Machine-learning estimates for known or invented materials (not calculations):

- VNi2/Ge(100): ML-r2SCAN with HSE06 band edges (remark: this method failed a lab check) n-type Schottky barrier height 0.57 eV
- FeNi3/GaN(0001): ML-r2SCAN with HSE06 band edges (remark: this method failed a lab check) n-type Schottky barrier height 1.47 eV
- ErH2/ZnO(000-1): ML-r2SCAN with HSE06 band edges (remark: this method failed a lab check; 4f levels left out) n-type Schottky barrier height -0.01 eV
- PdSb on 4H-SiC(0001): ML-r2SCAN with HSE06 band edges (remark: this method failed a lab check) n-type Schottky barrier height 1.44 eV
- VIr3/O-terminated diamond(100): ML-r2SCAN with HSE06 band edges (remark: this method failed a lab check) n-type Schottky barrier height 3.35 eV
- Nb3Sb/H-terminated diamond(100): ML-r2SCAN with HSE06 band edges (remark: this method failed a lab check) n-type Schottky barrier height 4.91 eV
- HfAl3/GaN(0001): ML-r2SCAN with HSE06 band edges (remark: this method failed a lab check) n-type Schottky barrier height 0.29 eV
- ZrCr2/SiGe(110): ML-r2SCAN with HSE06 band edges (remark: this method failed a lab check) n-type Schottky barrier height 0.56 eV
- ScRh/Si(110): ML-r2SCAN with HSE06 band edges (remark: this method failed a lab check) n-type Schottky barrier height 0.36 eV
- TaMoN/GaN(0001): ML-r2SCAN with HSE06 band edges (remark: this method failed a lab check) n-type Schottky barrier height 0.63 eV
- YAs/4H-SiC(000-1): ML-r2SCAN with HSE06 band edges (remark: this method failed a lab check) n-type Schottky barrier height 2.73 eV
- Fe3Si on 4H-SiC(0001): ML-r2SCAN with HSE06 band edges (remark: this method failed a lab check) n-type Schottky barrier height 1.17 eV
- WRh3 on diamond(111): ML-r2SCAN with HSE06 band edges (remark: this method failed a lab check) n-type Schottky barrier height 4.33 eV
- TiCr2/GaAs(100): ML-r2SCAN with HSE06 band edges (remark: this method failed a lab check) n-type Schottky barrier height 0.60 eV
- CoAs/4H-SiC(0001): ML-r2SCAN with HSE06 band edges (remark: this method failed a lab check) n-type Schottky barrier height 1.13 eV
- Ta5Sb4/6H-SiC(0001): ML-r2SCAN with HSE06 band edges (remark: this method failed a lab check) n-type Schottky barrier height 0.74 eV
- HfGe/O-terminated diamond(100): ML-r2SCAN with HSE06 band edges (remark: this method failed a lab check) n-type Schottky barrier height 3.00 eV
- Pt3Ga/GaSb(100): ML-r2SCAN with HSE06 band edges (remark: this method failed a lab check) n-type Schottky barrier height 0.45 eV
- Pt3Sn/β-Ga2O3(-201): ML-r2SCAN with HSE06 band edges (remark: this method failed a lab check) n-type Schottky barrier height 0.92 eV
- Ir2Si/diamond(111): ML-r2SCAN with HSE06 band edges (remark: this method failed a lab check) n-type Schottky barrier height 4.60 eV
- TiAl/GaN(10-10): ML-r2SCAN with HSE06 band edges (remark: this method failed a lab check) n-type Schottky barrier height 0.63 eV
- VCoSi on c-BN(001): ML-r2SCAN with HSE06 band edges (remark: this method failed a lab check) n-type Schottky barrier height 3.16 eV
- MoSi2/ZnO(10-10): ML-r2SCAN with HSE06 band edges (remark: this method failed a lab check) n-type Schottky barrier height -0.12 eV
- Nb3Ga/ZnO(0001): ML-r2SCAN with HSE06 band edges (remark: this method failed a lab check) n-type Schottky barrier height -0.59 eV
- Rh2P/H-terminated diamond(100): ML-r2SCAN with HSE06 band edges (remark: this method failed a lab check) n-type Schottky barrier height 4.91 eV
- TiPt3/Si(100): ML-r2SCAN with HSE06 band edges (remark: this method failed a lab check) n-type Schottky barrier height 0.61 eV
- TaNi2Ga/c-BN(001): ML-r2SCAN with HSE06 band edges (remark: this method failed a lab check) n-type Schottky barrier height 3.07 eV
- Cr/AlGaN2(000-1): ML-r2SCAN with HSE06 band edges (remark: this method failed a lab check) n-type Schottky barrier height 1.51 eV
- Ti3Au/Si(110), with interfacial S: ML-r2SCAN with HSE06 band edges (remark: this method failed a lab check) n-type Schottky barrier height 0.35 eV
- Hf2Si/GaAs(100): ML-r2SCAN with HSE06 band edges (remark: this method failed a lab check) n-type Schottky barrier height 0.54 eV
- ZrNi2Ga/CdS(000-1): ML-r2SCAN with HSE06 band edges (remark: this method failed a lab check) n-type Schottky barrier height 0.34 eV
- La3S4 on Si(001): ML-r2SCAN with HSE06 band edges (remark: this method failed a lab check) n-type Schottky barrier height 0.17 eV